# Values estimated by a neural network for materials that may not exist

Calculations on the (010) surface of GdPtInGa (Cmc21) with ML-RPBE yield a DFT-RPBE adsorption energy E_ads of H of -0.04 eV.